Rough figures, taken from calculations and perturbed at random.

In this work, the migration barrier along [0 1 0] for migration of the He interstitial in orthorhombic NiSi at the approximate r²SCAN level is about 0.48 eV.
Note on migration of the Ti_{Y}–V_{Y} pair in bixbyite Y₂O₃ (q = -2): migration barrier in all three dimensions with approximate HSE06 is 2.92 eV.
In the case of migration of the Re_{Zr}–V_{Zr} pair in rock-salt ZrN (remark: The lowest form has the vacancy as far from the guest as the definition allows, so they may repel, and be kept together only by the definition), the migration barrier in all three dimensions from approximate r²SCAN is about 3.84 eV.
[approximate HSE06] The migration barrier in all three dimensions for migration of the B_{C}–V_{C} pair in diamond-cubic C (q = -1, unpaired electrons: 2) is about 4.2 eV.
If approximate r²SCAN is used for migration of the Ti interstitial in fluorite-type CaF₂ (q = +2, unpaired electrons: 2), the resulting migration barrier in all three dimensions is about 3.18 eV.
The table lists the approximate r²SCAN migration barrier in all three dimensions for Cl migration by the interstitial mechanism in Al2O3 (R-3c, corundum, charge -1) (remark: In r2SCAN a form with the displaced host atom further from the guest, or the host further rearranged, lies up to 0.2 eV below the lowest compact form; The r2SCAN search in 270 sites also met a path whose top is at only about 0.8 eV) as about 1.23 eV.
When Na migration by the interstitial mechanism in SiC (P63mc, 4H, charge +1) is treated with approximate r²SCAN, the (0 0 1) in-plane migration barrier is about 3.0 eV.
For the (0 0 1) in-plane migration barrier of Li migration by the interstitial mechanism in MoS2 (P63/mmc, bulk 2H, charge +1), approximate HSE06 yields about 0.07 eV.
For migration of the B interstitial in β-Si₃N₄ (q = -1), the migration barrier along [0 0 1] expected from approximate HSE06 is 0.9 eV.
Estimated (0 0 1) in-plane migration barrier for C migration by the vacancy mechanism in AlN (P63mc, wurtzite, on N's site, paired with a vacancy of N, charge +2) (approximate HSE06): 3.18 eV.
When N migration by the vacancy mechanism in GeO2 (P3121, α-quartz, on O's site, paired with a vacancy of O, charge -1) (remark: At the highest saddle the closed shell isn't the lowest electronic state) is treated with approximate HSE06, the migration barrier in all three dimensions is 3.57 eV.
For migration of the Al interstitial in wurtzite GaN (q = +3), approximate HSE06 gives the (0 0 1) in-plane migration barrier as 1.7 eV.
In this work, the migration barrier along [0 0 1] for migration of the Mo interstitial in rutile GeO₂ (q = +2, unpaired electrons: 2) at the approximate HSE06 level is 2.24 eV.
Checked the approximate HSE06 migration barrier in all three dimensions for migration of the Sn_{Zn}–V_{Zn} pair in zinc-blende ZnS (q = 0) and got 1.0 eV.
